Neural-network predictions for known or invented materials:

Ra₂GdPaO₆ (No. 225) by ML-r²SCAN+SOC => VB spin-splitting coefficient α 0.000 eV Å